Surrogate-model predictions

At the ML-predicted r²SCAN+rVV10 level, Im-3m Cs(110) on P63/mmc Ti2AlN(10-10) shows a work of separation W_sep of 0.5 J/m^2.
At the ML-predicted r²SCAN+rVV10 level, Im-3m Li(110) on P63/mmc MoTe2(0001) (remark: this method failed a lab check: work of separation) shows a work of separation W_sep of 0.9 J/m^2.
At the ML-predicted r²SCAN+rVV10 level, PtTe(0001) (R-3m) deposited on Ru₅Si₃(100) (Pbam) shows a work of separation W_sep of 2.1 J/m^2.
According to ML-predicted r²SCAN+rVV10, CuNbO₃(110) (C2/m) deposited on AlTaO₄(010) (Pbcn) has a work of separation W_sep of 1.6 J/m^2.
At the ML-predicted r²SCAN+rVV10 level, Pt₃Ge₂(100) (Pnma) deposited on Pd(110) (Fm-3m) shows a work of separation W_sep of 3.6 J/m^2.
At the ML-predicted r²SCAN+rVV10 level, IrSi(011) (Pnma) deposited on Ta₄N₅(100) (I4/m) shows a work of separation W_sep of 2.3 J/m^2.
According to ML-predicted r²SCAN+rVV10, TmAu(110) (Pm-3m) deposited on Ge(110) (Fd-3m) (remark: this method failed a lab check: work of separation) has a work of separation W_sep of 2.3 J/m^2.
At the ML-predicted r²SCAN+rVV10 level, TiN(100) (Fm-3m) deposited on MoB(001) (I4₁/amd) shows a work of separation W_sep of 3.8 J/m^2.
At the ML-predicted r²SCAN+rVV10 level, Pm-3n V3Sn(100) on Fm-3m HoS(100) shows a work of separation W_sep of 1.9 J/m^2.
At the ML-predicted r²SCAN+rVV10 level, MgB₂(10-10) (P6/mmm) deposited on Ti₃O(0001) (P-31c) shows a work of separation W_sep of 6.1 J/m^2.
According to ML-predicted r²SCAN+rVV10, R-3m Sb(0001) on Cmcm HfGe2(010) has a work of separation W_sep of 1.1 J/m^2.
According to ML-predicted r²SCAN+rVV10, Nb₂C(201) (Pnma) deposited on CsCuO(110) (Cmcm) (remark: this method failed a lab check: work of separation) has a work of separation W_sep of 1.4 J/m^2.
According to ML-predicted r²SCAN+rVV10, CuGaSe₂(110) (I-42d) deposited on SrN₂O₆(110) (Pa-3) has a work of separation W_sep of 0.3 J/m^2.
At the ML-predicted r²SCAN+rVV10 level, NbB₂(0001) (P6/mmm) deposited on TiAl₃(112) (I4/mmm) shows a work of separation W_sep of 4.3 J/m^2.
According to ML-predicted r²SCAN+rVV10, P63/mmc Ru(10-10) on Pm-3m Sr3SnO(110) has a work of separation W_sep of 2 J/m^2.
According to ML-predicted r²SCAN+rVV10, WC(10-10) (P-6m2) deposited on Co₂MnGe(100) (Fm-3m) has a work of separation W_sep of 5.5 J/m^2.
At the ML-predicted r²SCAN+rVV10 level, NbPd₃(001) (I4/mmm) deposited on LaCuO₂(01-12) (R-3m) (remark: this method failed a lab check: work of separation) shows a work of separation W_sep of 2.4 J/m^2.
At the ML-predicted r²SCAN+rVV10 level, a Na(110)/V-ended SrVO₃(001) stack (remark: this method has passed no lab check, and failed one on pairs that react) shows a work of separation W_sep of 1.5 J/m^2.
At the ML-predicted r²SCAN+rVV10 level, ThNi₂(0001) (P6/mmm) deposited on Ru(10-10) (P6₃/mmc) shows a work of separation W_sep of 4.8 J/m^2.
At the ML-predicted r²SCAN+rVV10 level, HfS₃(001) (P2₁/m) deposited on Ag₃PO₄(110) (P-43n) shows a work of separation W_sep of 0.5 J/m^2.
At the ML-predicted r²SCAN+rVV10 level, C2/m PaOBr3(10-1) on P21/c NdS2(100) shows a work of separation W_sep of 0.5 J/m^2.
At the ML-predicted r²SCAN+rVV10 level, PtTe(0001) (R-3m) deposited on Pd(110) (Fm-3m) shows a work of separation W_sep of 2.2 J/m^2.
According to ML-predicted r²SCAN+rVV10, CaWO₄(001) (I4₁/a) deposited on BiVO₄(010) (Pbcn) has a work of separation W_sep of 1.3 J/m^2.
At the ML-predicted r²SCAN+rVV10 level, TcP₃(100) (Pnma) deposited on 4H SiC(0001)B shows a work of separation W_sep of 3.6 J/m^2.